| Crystal | Symmetry | System | Functional | Remark | Transition level ε(0/+1) measured from the VBM [eV] |
|---|---|---|---|---|---|
| ordered In0.5Al0.5P | I-42d | P-on-In antisite defect (PIn) | ML-DD-RSH-CAM | further charges may be stable | 1.41 |
| BiNaO4 | C2/c | Bi-on-Na antisite defect (BiNa) | ML-HSE06 | further charges may be stable | 2.25 |
| FeGaO3 | P63/mmc | F on O's site | ML-HSE06 | further charges may be stable | 3.01 |
| lithium ditungstate | C2 | W-site vacancy (VW) | ML-HSE06 | further charges may be stable | 1.60 |